| compound | space group | system | theory | remark | result |
|---|---|---|---|---|---|
| Pt3Sc on amorphous ZrO2 with 4.5 O/nm² between them | - | - | ML-DFT-r2SCAN | a learned potential made the glass; this method failed a lab check | effective workfunction Φ_eff 4.96 eV |
| AuIn2 (111)–monolayer BiOCl interface | - | - | ML-r2SCAN+rVV10 | - | unrelaxed work of separation W_sep 0.27 J m⁻² |
| Li2MgNpSe4 | P3m1 | - | ML-r2SCAN and HSE06 | - | clamped-ion dielectric permittivity ε(∞) 5.96 |
| Y10Ag3Se3 | P-3m1 | - | ML-r2SCAN+rVV10 | - | predicted energy gap 0.00 eV |
| La3In2Al4 | C2/m | aluminum vacancy diffusion, path: the easiest | ML-r2SCAN on a learned potential's paths | - | activation energy for migration 0.98 eV |
| ZrZn2(20-21) surface | P6222 | - | ML-DFT-r2SCAN | - | specific surface energy 1.69 J m⁻² |
| InGe3Te(10-17) surface | R-3m | - | ML-r2SCAN+rVV10 | - | ionization energy 4.84 eV |
| PtI2 | Pnnm | - | ML-r2SCAN+rVV10 | - | average lattice thermal conductivity κ_L at 300 K without isotope scattering (Boltzmann transport equation, r2SCAN) 1.79 W/(m·K) |
| Li3As11 | Cm | - | ML-r2SCANh | - | clamped-ion dielectric permittivity ε(∞) 8.6 |
| Sr7Ta6O21 | R-3m | - | ML-r2SCAN+rVV10 | - | rigidity modulus 88 GPa |
| Zr2CoRhAs2 | Pm | - | ML-DFT-r2SCAN | - | static ε_r 24.9 |
| Ga15RuSi16O48 | Cm | - | ML-DFT-r2SCAN | - | average lattice thermal conductivity κ_L at 300 K without isotope scattering (Boltzmann transport equation, r2SCAN) 12.1 W/(m·K) |
| Ta2C (10-10) on a LaPt2 (100) substrate | - | - | ML-r2SCAN+rVV10 | this method failed a lab check | work of separation per unit area 4.11 J m⁻² |
| C10H10N2CaS8 | P21/c | - | ML-r2SCAN+rVV10 | - | effective mass (holes) 6.7 m_e |
| NiGa2Se4 | P-3m1 | at 300 K | ML-r2SCAN+rVV10 | - | lattice contribution to thermal conductivity in the isotopically pure limit 10.9 W/(m·K) |
| LiY2AgSe4(0 0 1) surface | P-42m | - | ML-DFT-r2SCAN | - | ionization energy 5.32 eV |
| SiBaMgAlOx glass (Si:Ba:Mg:Al = 73:16:6:5) | - | - | ML-r2SCAN+rVV10 | a learned potential made the glass | modulus of elasticity 61 GPa |
| Cu2CdSiTe2S2 | Fmm2 | interstitial H, in the growth that favours it most | ML-r2SCAN with HSE06 band edges | further charges may be stable | defect formation energy E^f for a mid-gap Fermi level 1.59 eV |
| CoAl (110)/Li3PO4 (010) interface | - | - | ML-r2SCAN+rVV10 with HSE06 band edges | - | E_c − E_F at the interface 4.24 eV |
| monolayer Sb2Te3 on Zn(10-10) | - | - | ML-r2SCAN+rVV10 | - | unrelaxed work of separation W_sep 0.45 J m⁻² |
| Co4Ti2O9 | Cc | - | ML-r2SCAN+U | - | electron effective mass m* 8.5 m_e |
| Hf2Ta2O9 | Amm2 | - | ML-PBE0 | without LO-TO splitting | top zone-centre optical mode 892 cm⁻¹ |
| CdMg3O4 | Pmn21 | - | ML-DFT-r2SCAN | - | static ε_r 6.9 |
| Fr3CsRb8Cu12As8 | R-3m | - | ML-r2SCAN+rVV10 | without LO-TO splitting | top zone-centre optical mode 335 cm⁻¹ |
| Bi4Ni3Se8 | I4/mmm | Bi_i migration, ion charge: 3, path: the easiest | ML-HSE06 on a learned potential's paths | - | activation energy for migration 0.73 eV |
| Sr2Ni3RuRh4 | P-4m2 | - | ML-DFT-r2SCAN | - | plasma frequency 3.16 eV |
| beta-CuGaO2(3 2 0) surface | - | from the bulk band edges | ML-DFT-HSE06 | - | ionization energy 6.26 eV |
| InAs–In0.1875Al0.8125As0.5Sb0.5 heterointerface, strained to In0.5Al0.5As (001) | - | - | ML-HSE06 + spin-orbit coupling | this method failed a lab check | conduction band offset ΔE_c (positive if lower in InAs) 1.13 eV |
| a-Hf0.6Ta0.4O2.2/4H-SiC insulator-semiconductor interface | - | - | ML-r2SCAN with hybrid band edges | a learned potential made the glass; this method failed a lab check | conduction band offset ΔE_c (positive if lower in 4H-SiC) 0.58 eV |
| AlTaO4 | P2/c | native oxygen interstitial | ML-DFT-HSE06 | further charges may be stable | (0/+1) donor level above the valence band 1.09 eV |
| MgB2O6 | P21/c | - | ML-DFT-r2SCAN | - | bulk modulus 72 GPa |
| CaTiN2 | Pnma | - | ML-DFT-r2SCAN | - | clamped-ion dielectric permittivity ε(∞) 7.71 |